Surrogate-model predictions

At the ML-estimated HSE06 hybrid DFT level, the chromium–fluorine complex (Cr(i)–F(O)) in orthorhombic hafnium(IV) oxide (space group Pca21, no. 29) (remark: shallow levels aren't counted) shows an acceptor ionization energy (0/-) of 5.01 eV.